Surrogate-model predictions

We ran surrogate r²SCAN+rVV10 on a PtCoO2(0001)/W5Si3(101) stack and found that its W_sep is 6.04 J m⁻².

We ran surrogate r²SCAN+rVV10 on a Zr3Te(110)/ZrNi3(10-10) stack and found that its W_sep is 4.35 J m⁻².